Properties predicted by machine learning for real and hypothetical materials:

Compound  Space group  Theory  Electronic DOS g(E_F) [per eV per atom]
Ba4Cu2I  R-3m  ML-r²SCAN+rVV10  0.69